Calculated results with some random noise added

Formula  Case  Functional  Result
4H-SiC  F_C-Ti_Si complex  approximate HSE06  transition level above valence band (+3/+1) 0.94 eV
monoclinic HfO2  substitutional In on the Hf sublattice next to an O vacancy  approximate HSE06  ε(+1/-1) referenced to the valence band edge 3.85 eV